Estimated by a model fitted to DFT

estimated HSE06 predicts that a Si substitutional on Al adjacent to a Si substitutional on Al (Si$_{\mathrm{Al}}$–Si$_{\mathrm{Al}}$) in α-alumina (remark: shallow levels aren't counted) has a (+2/0) transition level above the valence band of 6.29 eV.

ML-predicted HSE06 gives a Na substitutional on Ga adjacent to a Sn substitutional on Ga (Na$_{\mathrm{Ga}}$–Sn$_{\mathrm{Ga}}$) in zinc-blende gallium phosphide a binding energy for E$_F$ at midgap (> 0 is attractive) of 0.67 eV.